Rough figures, taken from calculations and perturbed at random.

The approximate HSE06 E_seg (relative to bulk In0.25Ga0.75N) for B replacing Ga or In at the interface of In0.25Ga0.75N grown on GaN(0001) (sheet concentration of 2.85×10¹⁴ atoms/cm²) is -0.10 eV.
The approximate r2SCAN data give the E_seg (relative to bulk Si0.75Ge0.25) for interstitial chlorine at the interface of Si0.75Ge0.25 grown on (110)-oriented silicon (sheet concentration of 0.6×10¹⁴ atoms/cm²) (remark: the alloy is an ordered stand-in) as about 0.03 eV.
Note that the approximate HSE06 E_seg (relative to bulk GaAs) for substitutional C on the As site at the AlAs/GaAs(001) interface (sheet concentration of 1.56×10¹⁴ atoms/cm²) is about -0.5 eV.
The approximate r2SCAN number for the E_seg (relative to bulk Si0.5Ge0.5) of In incorporated on Ge or Si sites at the boundary between the Si0.5Ge0.5 layer and the underlying Si(111) (sheet concentration of 0.65×10¹⁴ atoms/cm²) (remark: the alloy is an ordered stand-in) is 0.1 eV.
System: H_i at the In0.5Al0.5P/In0.5Ga0.5P(001) heterointerface (sheet concentration of 1.55×10¹⁴ atoms/cm²); functional: approximate HSE06; E_seg (relative to bulk In0.5Ga0.5P): about 0.06 eV.
With exchange and correlation described by approximate r2SCAN, the E_seg (relative to bulk In0.5Ga0.5P) for Sc substituting for Al, Ga or In at the In0.5Al0.5P/In0.5Ga0.5P(001) interface (sheet concentration of 0.78×10¹⁴ atoms/cm²) is about -0.04 eV.
Approximate r2SCAN puts the solute segregation energy ΔE_seg referenced to a bulk-like site in Si for B in place of Ge or Si at the interface of Si0.5Ge0.5 on Si(110) (1.19×10¹⁴ per cm²) (remark: the alloy is an ordered stand-in) at -0.23 eV.
In approximate r2SCAN, the E_seg (relative to bulk In0.5Ga0.5As) associated with Cu as an interstitial at the interface of In0.5Al0.5As on In0.5Ga0.5As(001) (1.44×10¹⁴ per cm²) is about 0.09 eV.
Note on Te in place of N at the interface of AlN on GaN(0001) (2.85×10¹⁴ per cm²): E_seg (relative to bulk AlN) with approximate HSE06 is -1.09 eV.
Within approximate HSE06, the E_seg (relative to bulk In0.5Al0.5P) for Se in place of P at the interface of In0.5Al0.5P on In0.5Ga0.5P(001) (1.55×10¹⁴ per cm²) comes to about -0.01 eV.
